# Output of a DFT surrogate for materials that may not exist (not first-principles results)

ML-r2SCAN meta-GGA run on Ga3Pt2 in P-1, (20-1) surface finished: surface energy per unit area = 1.00 J m-2
ML-PBE0 run on ErTcO5 in C2221 (remark: without LO-TO splitting) finished: ω_max(Γ) = 1009 cm⁻¹
ML-r2SCAN meta-GGA run on Gd8AuGa7O24 in P-1, #2 finished: estimated VBM–CBM gap = 1.52 eV
ML-r2SCAN+rVV10 with HSE06 band edges run on I41/amd SrCu2O2(100) on P63/mmc GaS(0001) finished: valence band offset of SrCu2O2 with respect to GaS = 1.23 eV
ML-r2SCAN meta-GGA run on Nd2Ti3O9 in Cm, #8 finished: electron effective mass = 1.54 mₑ
ML-r2SCAN meta-GGA run on CoRh2Se4 in Fd-3m, Se and Co on each other's sites, charge: 0 finished: E_f (close antisite pair) = 3.78 eV
ML-DD-RSH-CAM run on SP3 in C2/m, #12, C_P (remark: further charges may be stable) finished: E(0/−1) - E_VBM = 0.83 eV
ML-r2SCAN+rVV10 run on K3NaTe2 in C222 finished: electron effective mass = 0.29 mₑ